Every entry in this file is a machine-learned estimate of what the listed functional would return, not a calculated or measured result. Some random noise has been added.

For a vacancy of O next to Ni on Mg's site in MgO (Fm-3m), we find the ML-hybrid DFT (HSE06) binding energy (neutral defects, isolated defects minus complex) to be 1.89 eV.
Applied to interstitial titanium next to a silicon substitutional on oxygen in Cu2O (Pn-3m), ML-hybrid DFT (HSE06) gives the complex binding energy (neutral pair from neutral constituents, energy released on pairing) as about 2.23 eV.
Density functional theory with ML-hybrid DFT (HSE06) puts the binding energy (positive means attraction) for neutral pair from neutral constituents for a defect pair of a sulfur interstitial and tellurium replacing oxygen in cubic Sc<sub>2</sub>O<sub>3</sub> at 1.7 eV.
When interstitial Ag next to interstitial Al in wurtzite GaN (P63mc) is treated with ML-hybrid DFT (HSE06), the binding energy (positive if they attract) (between neutral defects) is 1.54 eV.
Next is Bi on O's site next to interstitial F in monoclinic ZrO2 (P21/c), where ML-hybrid DFT (HSE06) puts the binding energy (positive if they attract) (between neutral defects) at 1.47 eV.
According to ML-hybrid DFT (HSE06), the binding energy (positive if they attract) (between neutral defects) for a La(Ge)-Si(O) pair in α-quartz GeO2 equals 2.0 eV.
With the ML-hybrid DFT (HSE06) functional, the binding energy (positive if they attract) (between neutral defects) for N in an interstitial position adjacent to Ca on a lattice site in cubic diamond (carbon) works out to 3.00 eV.
The binding energy (neutral pair from neutral constituents, isolated defects minus complex) that ML-hybrid DFT (HSE06) assigns to the Co–Be complex (Co(i)–Be(Ga)) in zinc blende gallium phosphide is about 2.0 eV.
This section concerns a pair made of a C-on-Zn substitution and an As-on-Zn substitution in ZnSe, whose E_bind (energy released on pairing) for neutral pair from neutral constituents in ML-hybrid DFT (HSE06) is about 1.1 eV.
Here the association energy (isolated defects minus complex) for neutral defects for a tungsten–arsenic defect pair (W(i)–As(In)) in indium monophosphide is given by ML-hybrid DFT (HSE06) as 1.8 eV.
Density functional theory with ML-hybrid DFT (HSE06) puts the complex binding energy (sum of the two neutral formation energies minus that of the neutral pair) for an extra Ni atom on the monolayer and the In-on-Te substitution on neighbouring sites in ML molybdenum ditelluride at about 1.10 eV.
The neutral binding energy (referenced to the two isolated neutral defects, positive if pairing is favoured) obtained with ML-hybrid DFT (HSE06) for the 1NN complex of C occupying one S site with Be on the W sublattice in ML tungsten disulfide is about 2.1 eV.
ML-hybrid DFT (HSE06) | the complex formed by a Nb interstitial defect and a Sb atom occupying an As lattice site in zinc-blende boron arsenide | binding energy (positive if they attract) (between neutral defects) | about 0.7 eV
The association energy (neutral defects, positive if bound) that ML-hybrid DFT (HSE06) assigns to Be on Ge's site next to interstitial Ni in rutile GeO2 (P42/mnm) is about 5.9 eV.
ML-hybrid DFT (HSE06) | the S–vacancy complex (S(i)–Va(In)) in CuAu-type In0.5Ga0.5As (an ordered alloy) | pairing energy (energy cost of separating the pair) for neutral defects | 1.63 eV
